Machine-learning estimates for materials that may not exist (not simulated directly)

intermetallic CuPtZn3 (space group P2_1/m)
functional: ML-r2SCAN
imaginary part of the interband dielectric function at 5 eV: 6.54